Surrogate-model predictions for known or invented materials:

Compound & Space group & Case & Functional & Result \\
\hline
Sr$_{4}$Mg$_{3}$ & #139 & Mg and Sr on each other's sites, charge: 0 & ML-DFT (r2SCAN) & energy to exchange two nearby atoms 0.79 eV \\
Gd$_{2}$CrCl$_{7}$ & #44 & - & ML-r2SCAN+rVV10 & bulk modulus 27.9 GPa \\
C4H5O4NS & P-1 & (001) surface & ML-DFT (r2SCAN) & surface energy 0.12 J/m2 \\
Ca$_{2}$Sc$_{6}$S$_{9}$ (20-21) surface & #162 & - & ML-r2SCAN+rVV10 & surface energy 0.83 J/m2 \\